Estimates from a network trained on simulations for materials that may not exist:

With ML-r2SCAN+rVV10 with HSE06 band edges, we obtain for a film of RuO2(110) [P42/mnm] on GaSb(100) [F-43m] (remark: this method failed a lab check) an n-type SBH of 0.67 eV.
With ML-r2SCAN+rVV10, we obtain for Mg2Al2Te5 in C2, #5 a shear modulus of 15.1 GPa.